Estimates, from a fitted model

# ML-estimated volume per atom [Å³]; ML-estimated energy of formation [eV/atom]; ML-estimated Debye temperature θ_D [kelvins]
orthorhombic AgEu<sub>3</sub>F<sub>7</sub>O<sub>3</sub>Sc (Cmcm, orthorhombic) = 13.3, -3.61, 340
K₃TbGe₃Se₇ = 29, -1.05, 190
Fe0.85Ga0.15N = 10.3, -0.23, 500
Nb<sub>5</sub>Cu<sub>4</sub>Al<sub>4</sub> = 15.1, -0.29, 400
Li<sub>2</sub>AgAs = 16.0, -0.54, 300
CsTaS<sub>2</sub>O<sub>9</sub> = 15.8, -2.11, 260
RbCaP3O9 = 15.4, -2.73, 400
MnNO<sub>5</sub> = 13.1, -0.74, 310
SrCeC<sub>2</sub>O<sub>6</sub>F = 12.2, -2.77, 420
RbFeAs<sub>2</sub>O<sub>7</sub> = 14.6, -1.67, 370
Na<sub>2</sub>CdF<sub>4</sub> = 13.5, -2.75, 340
K<sub>2</sub>NaTlCl<sub>6</sub> = 28, -1.68, 180
Ba<sub>2</sub>LuC<sub>2</sub>O<sub>6</sub>F<sub>3</sub> = 13.7, -3.03, 330
Ag<sub>3</sub>SClO<sub>3</sub> = 16.6, -0.77, 160
Ti<sub>2</sub>Tl<sub>2</sub>Se<sub>3</sub>O<sub>16</sub> = 14.0, -1.42, 310
KMoVO<sub>6</sub> = 15.0, -2.21, 310
Ba2CrHg3O8 = 17.3, -1.73, 200
NaN<sub>2.76</sub>Sb<sub>0.24</sub> = 14.7, 0.08, 320
Ge<sub>2</sub>Rh = 15.9, -0.41, 340
(NH4)2Cr2S7 = 14.7, -0.36, 260
In<sub>2</sub>P<sub>3</sub>Cl<sub>21</sub> = 28, -0.94, 160
MgO<sub>10</sub>Si<sub>2</sub>N<sub>2</sub>I<sub>4</sub> = 19.2, -1.26, 210
triclinic NiH<sub>12</sub>S<sub>2</sub>O<sub>9</sub> (P-1, triclinic) = 8.9, -1.04, 400
Mn<sub>2</sub>Zn<sub>2</sub>GeO<sub>7</sub> = 10.8, -1.97, 480
ZrZnFe<sub>2</sub> = 14.7, -0.26, 370
NaEuP4O12 = 12.7, -2.71, 420
CuAs<sub>2</sub>H<sub>8</sub>CP<sub>2</sub>O<sub>5</sub> = 11.2, -0.80, 290
NaK<sub>2</sub>InF<sub>6</sub> = 15.6, -3.00, 340
Re<sub>3</sub>Ag<sub>2</sub>Se<sub>9</sub>F<sub>17</sub> = 17.8, -1.48, 170
CdTe<sub>2</sub>PbO<sub>7</sub> = 13.9, -1.26, 300
In<sub>4</sub>Ti<sub>9</sub> = 18.3, -0.22, 350
FeCuH<sub>4</sub>C<sub>5</sub>BrN = 12.8, -0.04, 270